Estimates for ideal, clean interfaces

Formula  Method  Remark  Result
hexagonal MoC(112̄0) on top of hexagonal Nb₂GaC(0001)  ML-r2SCAN+rVV10  -  work of separation per unit area 5 J m⁻²
tetragonal SrNb₄O₆(001) on top of kesterite-type Cu₂ZnGeTe₄(001)  ML-r2SCAN+rVV10  this method failed a lab check: work of separation  work of separation per unit area 1.5 J m⁻²
P-6m2 NbN(10-10) on Fd-3m Fe3O4(110)  ML-r2SCAN+rVV10  -  work of separation per unit area 1.9 J m⁻²
Fm-3m Co(100) on P-3m1 SnSe2(0001)  ML-r2SCAN+rVV10  this method failed a lab check: work of separation  work of separation per unit area 2.2 J m⁻²
B2 PrHg(110) on top of cubic RhSi(110)  ML-r2SCAN+rVV10  -  work of separation per unit area 2.5 J m⁻²
P63/mmc Lu(10-11) on P6/mmm LaCu2(10-11)  ML-r2SCAN+rVV10  -  work of separation per unit area 2.3 J m⁻²
Fm-3m Pd(110) on P63/mcm Sc5Ge3(0001)  ML-r2SCAN+rVV10  -  work of separation per unit area 4.9 J m⁻²
face-centered cubic Au(111) on top of orthorhombic CuSbS₂(100)  ML-r2SCAN+rVV10  this method failed a lab check: work of separation  work of separation per unit area 1 J m⁻²
TaN(101̄0) (P6̄m2) on top of tetragonal MoO₂(100)  ML-r2SCAN+rVV10  -  work of separation per unit area 0.9 J m⁻²
cubic PtAl(110) on top of chalcopyrite CuInTe₂(110)  ML-r2SCAN+rVV10  this method failed a lab check: work of separation  work of separation per unit area 1.5 J m⁻²
Fe(110) on GaN(11−20) (wurtzite structure)  ML-r2SCAN+rVV10  this method failed its lab check  interface separation energy 2.6 J m⁻²
trigonal Ta₂C(101̄0) on top of orthorhombic Sb₂S₃(101)  ML-r2SCAN+rVV10  this method failed a lab check: work of separation  work of separation per unit area 3.7 J m⁻²
tetragonal SrGa₄(101) on top of Mn5Si3-type Ti₅Si₃(101̄0)  ML-r2SCAN+rVV10  -  work of separation per unit area 3 J m⁻²
monoclinic CoGe(001) on top of B2 TlCl(110)  ML-r2SCAN+rVV10  this method failed a lab check: work of separation  work of separation per unit area 1.2 J m⁻²
monoclinic Co₂Al₉(001) on top of B1 ErAs(100)  ML-r2SCAN+rVV10  -  work of separation per unit area 1.8 J m⁻²
orthorhombic SrSn(010) on top of orthorhombic ScAlO₃(110)  ML-r2SCAN+rVV10  this method failed a lab check: work of separation  work of separation per unit area 1.4 J m⁻²
TiSi₂(010) (Cmcm) on top of rhombohedral NaLuS₂(101̄4)  ML-r2SCAN+rVV10  this method failed a lab check: work of separation  work of separation per unit area 1.1 J m⁻²
B2 NdZn(110) on top of MgCu2-type YNi₂(111)  ML-r2SCAN+rVV10  -  work of separation per unit area 2.5 J m⁻²
body-centered cubic K(100) on top of hexagonal Ti(101̄1)  ML-r2SCAN+rVV10  -  work of separation per unit area 0.9 J m⁻²
CsCl-type YbPd(110) on top of hexagonal SrPd₅(0001)  ML-r2SCAN+rVV10  -  work of separation per unit area 3.4 J m⁻²
cubic LuPd(110) on top of face-centered cubic Rh(110)  ML-r2SCAN+rVV10  -  work of separation per unit area 4.3 J m⁻²
rhombohedral perovskite LaCuO₃(101̄4) on top of cubic ScPtSb(110)  ML-r2SCAN+rVV10  this method failed a lab check: work of separation  work of separation per unit area 3 J m⁻²
cubic VH₂(111) on top of orthorhombic CaNb₂O₄(010)  ML-r2SCAN+rVV10  this method failed a lab check: work of separation  work of separation per unit area 1.1 J m⁻²
TiN(001)/WO₂(111)  ML-r2SCAN+rVV10  this method has passed no lab check, and failed one on pairs that react  interface separation energy 1.7 J m⁻²